Learned estimates of DFT results for known or invented materials (not first-principles results)

* hexagonal C₁₆H₂₆Cu₂N₄O₁₂ [P6₃/m, no. 176]: ML-r2SCAN+rVV10 formation energy -0.47 eV per atom